Estimates, from a fitted model

The room-temperature ML-estimated bulk modulus of Cu3Fe2(GeO4)3 comes to 138 gigapascals.
Parameter used for Sr₂IrPb₈ — ML-estimated compression modulus: 39.8 GPa
CaCeO3 features an ML-estimated polycrystalline bulk modulus of 100 gigapascals.
Does anyone have the ML-estimated bulk modulus of Si0.42Ge0.58 handy?
It's 79 GPa.
Property summary for Fe₁.₉Mg₀.₁SiO₄: ML-estimated bulk modulus, 177 gigapascals.
Property summary for HfLu6Sb2: ML-estimated compression modulus, 85 GPa.
Slide 4: Ba₀.₄₂Sn₆.₃Ni₄Sb₅.₇ (Im3̄) at a glance
ML-estimated bulk modulus K: 85 GPa
Bear in mind that Tm₃Si₄Ge₄ has an ML-estimated bulk modulus of 85 GPa.
Co₂CdNiAl₂S₈: ML-estimated modulus of compression = 100 GPa
Specification: ML-estimated bulk modulus B of KLa₂DySnS₇, 47.1 GPa
Importantly, the ML-estimated bulk modulus of ZnBaO₃ is 80 gigapascals.
The ML-estimated modulus of compression of Ru₂.₆₄Ge₀.₉₅Sn₀.₀₅Te₂ is generally given as 100 GPa.